Read every value below as a machine-learned estimate of what the stated method would give, not as a calculation or measurement. Some random noise has been added.

The film-substrate work of separation (including relaxation, with the impurity remaining on the surface where it is more stable) obtained with estimated r2SCAN for Cr(110) on ZnO(10-10) (wurtzite structure) with 8.0 atoms/nm² of Mg between them (remark: not checked against measurements) is about 2.11 J/m2.
With exchange and correlation described by estimated HSE06, the neutral-state binding energy for a defect pair in germanium with In on the Ge sublattice next to an extra W atom between lattice sites is 1.0 eV.
What does estimated HSE06 give for the defect-pair binding energy of the Sr-on-Ge substitution and a single Ni atom replacing Ge in adjacent positions in the SiGe, ordered as zinc blende (the real alloy is random) lattice (remark: all defects neutral)? 0.97 eV.
Q: What is the estimated HSE06 defect binding energy (pair and separate parts all uncharged, positive means bound) for a defect pair in SiGe with the Cu_Ge substitutional defect next to B at a site normally held by Ge? A: 0.13 eV.
Note that the estimated HSE06 pairwise binding energy for substitutional Br on the F site and a single Sc interstitial in adjacent positions in the CaF2 (Fm-3m) lattice (remark: all defects neutral) is -0.3 eV.
Here the dopant segregation energy (best interface site relative to the semiconductor interior, negative if the interface is preferred) for the Sb-on-Si substitution at the interface of Li on SiGe(001) (remark: an idealized interface) is given by estimated r2SCAN as -0.8 eV.
Within estimated r2SCAN, the segregation energy per dopant atom for the Na_i defect at the interface of Si(001) with an overlayer of Pt3Sn (remark: an idealized interface) comes to about -2.4 eV.
With estimated r2SCAN, the impurity-modified work of separation for the Au(001)/rhombohedral MoB2-type MoB2(10-14) boundary decorated with a sheet density of 2.9e14 S atoms per cm² (remark: not checked against measurements) is 0.8 J/m².
